| compound | theory | remark | hole barrier from the first layer into the second [eV] |
|---|---|---|---|
| In0.125Ga0.875As0.625P0.375/AlAs0.3125P0.6875 on Al0.1875Ga0.8125As(001) | ML-HSE06 + SOC | this method failed a lab check | 0.65 |
| HgMgS (37.5% Hg)–In$_{0.3125}$Al$_{0.6875}$As$_{0.3125}$P$_{0.6875}$ heterointerface, coherently strained to (110)-oriented GaAs | ML-HSE06 + SOC | this method failed a lab check | -0.97 |
| CdS–In$_{0.75}$Al$_{0.25}$P$_{0.3125}$Sb$_{0.6875}$ heterointerface, coherently strained to (001)-oriented GaSb | ML-HSE06 + SOC | this method failed a lab check | -1.62 |
| AlAsSb (81.25% Sb)–Al$_{0.75}$Ga$_{0.25}$As$_{0.0625}$Sb$_{0.9375}$ heterointerface, coherently strained to (110)-oriented InAs | ML-HSE06 + SOC | this method failed a lab check | -0.20 |
| GaAs0.25Sb0.75/In0.875Ga0.125As on GaAs0.25Sb0.75(001) | ML-HSE06 + SOC | this method failed a lab check | 0.47 |
| Al$_{0.625}$Ga$_{0.375}$As$_{0.5}$Sb$_{0.5}$–InAsP (75% P) heterointerface, coherently strained to (001)-oriented InP | ML-HSE06 + SOC | this method failed a lab check | 0.41 |
| MgSeTe (18.75% Te)–ZnMgTe (50% Zn) heterointerface, coherently strained to (110)-oriented InAs | ML-HSE06 + SOC | this method failed a lab check | -1.07 |
| InAs0.8125Sb0.1875/AlSb on GaAs0.125Sb0.875(110) | ML-HSE06 + SOC | this method failed a lab check | -0.02 |
| GaAsSb (25% Sb)–Hg$_{0.4375}$Zn$_{0.25}$Cd$_{0.125}$Mg$_{0.1875}$Se heterointerface, coherently strained to (001)-oriented InP | ML-HSE06 + SOC | this method failed a lab check | 0.88 |
| GaP0.75Sb0.25/In0.3125Al0.5Ga0.1875P on GaAs(001) | ML-HSE06 + SOC | this method failed a lab check | 0.77 |
| In0.75Ga0.25As/In0.6875Al0.125Ga0.1875As on GaSb(001) | ML-HSE06 + SOC | this method failed a lab check | 0.04 |
| InGaAs (62.5% In)–GaAsSb (93.75% Sb) heterointerface, coherently strained to (001)-oriented GaSb | ML-HSE06 + SOC | this method failed a lab check | -0.41 |
| Al0.25Ga0.75As0.75P0.25/Al0.125Ga0.875As on Al0.9375Ga0.0625As(001) | ML-HSE06 + SOC | this method failed a lab check | -0.14 |
| InAs–In$_{0.5}$Al$_{0.5}$As$_{0.5625}$Sb$_{0.4375}$ heterointerface, coherently strained to (001)-oriented InP | ML-HSE06 + SOC | this method failed a lab check | -0.16 |
| InAsP (12.5% P)–In$_{0.3125}$Ga$_{0.6875}$As$_{0.875}$Sb$_{0.125}$ heterointerface, coherently strained to (001)-oriented InP | ML-HSE06 + SOC | this method failed a lab check | -0.09 |
| In$_{0.3125}$Al$_{0.1875}$Ga$_{0.5}$As$_{0.3125}$P$_{0.6875}$–In$_{0.4375}$Al$_{0.375}$Ga$_{0.1875}$P heterointerface, coherently strained to (110)-oriented GaAs | ML-HSE06 + SOC | this method failed a lab check | 0.30 |